According to ML-r2SCAN with HSE06 band edges, Ta$_{2}$Co deposited on GaN(000-1) (remark: this method failed a lab check) has a barrier height Φ$_{Bn}$ of 0.81 eV. At the ML-r2SCAN with HSE06 band edges level, LaCu$_{2}$ deposited on 3C-SiC(110) (remark: this method failed a lab check) shows a barrier height Φ$_{Bn}$ of 0.69 eV. According to ML-r2SCAN with HSE06 band edges, TaIr deposited on H-terminated diamond(001) (remark: this method failed a lab check) has a barrier height Φ$_{Bn}$ of 4.58 eV. According to ML-r2SCAN with HSE06 band edges, La$_{3}$S$_{4}$ deposited on Ge(001) (remark: this method failed a lab check) has a barrier height Φ$_{Bn}$ of 0.27 eV. According to ML-r2SCAN with HSE06 band edges, Ni$_{4}$B$_{3}$ deposited on AlGaN$_{2}$(0001) (remark: this method failed a lab check) has a barrier height Φ$_{Bn}$ of 2.16 eV. At the ML-r2SCAN with HSE06 band edges level, Lu5Si3 on ZnO(10-10) (remark: this method failed a lab check) shows a barrier height Φ$_{Bn}$ of -0.26 eV. At the ML-r2SCAN with HSE06 band edges level, Pt$_{3}$Pb deposited on GaN(0001) (remark: this method failed a lab check) shows a barrier height Φ$_{Bn}$ of 1.28 eV. At the ML-r2SCAN with HSE06 band edges level, ZrRu deposited on BP(001) (remark: this method failed a lab check) shows a barrier height Φ$_{Bn}$ of 0.92 eV. According to ML-r2SCAN with HSE06 band edges, ScAg$_{4}$ deposited on GaAs(001) (remark: this method failed a lab check) has a barrier height Φ$_{Bn}$ of 0.34 eV. According to ML-r2SCAN with HSE06 band edges, Pt$_{5}$Ga$_{3}$ deposited on 4H-SiC(000-1) (remark: this method failed a lab check) has a barrier height Φ$_{Bn}$ of 1.08 eV. At the ML-r2SCAN with HSE06 band edges level, NbPt$_{2}$ deposited on Ga$_{2}$AsP(001) (remark: this method failed a lab check) shows a barrier height Φ$_{Bn}$ of 1.04 eV. At the ML-r2SCAN with HSE06 band edges level, ReB2 on 3C-SiC(110) (remark: this method failed a lab check) shows a barrier height Φ$_{Bn}$ of 0.43 eV. According to ML-r2SCAN with HSE06 band edges, TaC deposited on ZnO(000-1) (remark: this method failed a lab check) has a barrier height Φ$_{Bn}$ of -0.02 eV. At the ML-r2SCAN with HSE06 band edges level, TaB deposited on β-Ga$_{2}$O$_{3}$(100) (remark: this method failed a lab check) shows a barrier height Φ$_{Bn}$ of 0.26 eV. According to ML-r2SCAN with HSE06 band edges, CuTe deposited on SiGe(110) (remark: this method failed a lab check) has a barrier height Φ$_{Bn}$ of 0.65 eV. According to ML-r2SCAN with HSE06 band edges, IrGa deposited on InGaP$_{2}$(001) (remark: this method failed a lab check) has a barrier height Φ$_{Bn}$ of 0.82 eV. At the ML-r2SCAN with HSE06 band edges level, TiPt$_{8}$ deposited on Si(001), with N segregated at the interface (remark: this method failed a lab check) shows a barrier height Φ$_{Bn}$ of 0.68 eV. According to ML-r2SCAN with HSE06 band edges, HfC on AlN(0001) (remark: this method failed a lab check) has a barrier height Φ$_{Bn}$ of 3.22 eV. At the ML-r2SCAN with HSE06 band edges level, ErGa$_{3}$ deposited on Si(110) (remark: this method failed a lab check; 4f levels left out) shows a barrier height Φ$_{Bn}$ of 0.52 eV. According to ML-r2SCAN with HSE06 band edges, Ti2Ga on ZnO(0001) (remark: this method failed a lab check) has a barrier height Φ$_{Bn}$ of -0.71 eV. At the ML-r2SCAN with HSE06 band edges level, Ni3Si on GaAs(001) (remark: this method failed a lab check) shows a barrier height Φ$_{Bn}$ of 0.68 eV. According to ML-r2SCAN with HSE06 band edges, ScSi on α-Ga2O3(0001) (remark: this method failed a lab check) has a barrier height Φ$_{Bn}$ of -0.01 eV. According to ML-r2SCAN with HSE06 band edges, Ti$_{2}$N deposited on SiGe(001) (remark: this method failed a lab check) has a barrier height Φ$_{Bn}$ of 0.62 eV. At the ML-r2SCAN with HSE06 band edges level, LaGa$_{2}$ deposited on AlGaN$_{2}$(000-1) (remark: this method failed a lab check) shows a barrier height Φ$_{Bn}$ of 2.10 eV. According to ML-r2SCAN with HSE06 band edges, NbCrN on N-terminated diamond(111) (remark: this method failed a lab check) has a barrier height Φ$_{Bn}$ of 1.99 eV. According to ML-r2SCAN with HSE06 band edges, Tm deposited on β-Ga$_{2}$O$_{3}$(100) (remark: this method failed a lab check; 4f levels left out) has a barrier height Φ$_{Bn}$ of 0.06 eV. According to ML-r2SCAN with HSE06 band edges, ZrC deposited on SiGe(001) (remark: this method failed a lab check) has a barrier height Φ$_{Bn}$ of 0.53 eV. According to ML-r2SCAN with HSE06 band edges, V$_{3}$Rh deposited on Si(111) (remark: this method failed a lab check) has a barrier height Φ$_{Bn}$ of 0.52 eV. According to ML-r2SCAN with HSE06 band edges, ScPt$_{3}$ deposited on GaAs(001) (remark: this method failed a lab check) has a barrier height Φ$_{Bn}$ of 0.54 eV. According to ML-r2SCAN with HSE06 band edges, NiAl deposited on 6H-SiC(000-1) (remark: this method failed a lab check) has a barrier height Φ$_{Bn}$ of 1.27 eV. According to ML-r2SCAN with HSE06 band edges, Sc5Sn3 on Si(001), with segregated Al (remark: this method failed a lab check) has a barrier height Φ$_{Bn}$ of 0.18 eV. According to ML-r2SCAN with HSE06 band edges, V$_{3}$Si deposited on c-BN(001) (remark: this method failed a lab check) has a barrier height Φ$_{Bn}$ of 3.18 eV.